ML-r2SCAN+rVV10 with HSE06 band edges predicts that a film of Ba₃MgNb₂O₉(0001) on SiC₂N₄(110) has a valence offset (film less substrate) of 1.7 eV.
ML-r2SCAN+rVV10 with HSE06 band edges predicts that a film of LiF(100) on CuGaS₂(110) has a valence offset (film less substrate) of -4.8 eV.
ML-r2SCAN+rVV10 with HSE06 band edges gives a film of CuAlSe₂(110) on SnSe(100) [Pnma] a valence offset (film less substrate) of -0.4 eV.
ML-r2SCAN+rVV10 with HSE06 band edges predicts that Pm-3m Na3OCl(110) on P3221 SiO2(10-10) has a valence offset (film less substrate) of 3.6 eV.